Properties predicted by machine learning (not calculations)

Within ML-r²SCAN, from the Fermi surface, Zr2AsSe (R3m) is found to have a mean plasma frequency of 4.2 eV.
InCoMgS4 (Imma) (temperature: 300) was studied in ML-DFT (r2SCAN), where its mean lattice thermal conductivity with one isotope of each element at 300 K by the Boltzmann equation in r2SCAN equals 11 W/(m K).
Within ML-r²SCAN+rVV10, Sr6GaPSe9 (P1) is found to have a mean electron effective mass of 1.6 electron masses.
the tetragonal Zr2Ni(101)/hexagonal perovskite Ba5Ta4O15(0001) interface was studied in ML-r²SCAN+rVV10 (remark: this method failed a lab check), where its work of separation equals 1.7 J/m².
AmMgF6 (Fm-3m) was studied in ML-DFT (r2SCAN), where its mean electron effective mass equals 11 electron masses.
Au2CoCa3 (P4/mmm) was studied in ML-DFT (r2SCAN), where its estimated band gap equals 0.0 eV.
Within ML-r²SCAN+rVV10 with HSE06 band edges, CuZn(110)/NaTaO3(120) is found to have an electron barrier of 0.1 eV.
amorphous Ta41Se25Sr34 was studied in ML-DFT (r2SCAN) (remark: a learned potential made the glass), where its static dielectric constant equals 15.
ordered BaCuSn1.5Ge1.5 (Cmcm) was studied in ML-DFT (r2SCAN), where its shear modulus equals 31 GPa.
AlAgGeS4 (I-4) was studied in ML-DFT (r2SCAN), where its shear modulus equals 19 GPa.
Within ML-HSEsol, HgCa3Te4 (P-43m) is found to have a static dielectric constant of 8.
Ti3Cd2O8 (Cmmm) was studied in ML-r²SCAN+rVV10, where its formation energy equals -2.7 eV per atom.